Neural-network predictions for possibly hypothetical materials (not simulated directly)

Formula; Method; Areal energy density of the interface [J/m^2]
Ge (001) with a TiH2 overlayer; ML-r2SCAN; 1.13
ZnO (10-10) with a NiSb overlayer; ML-r2SCAN; 1.22
AlAs (001) with a ZrGe2 overlayer; ML-r2SCAN; 0.34
ZnS (110) with a ScCu2Ga overlayer; ML-r2SCAN; -0.59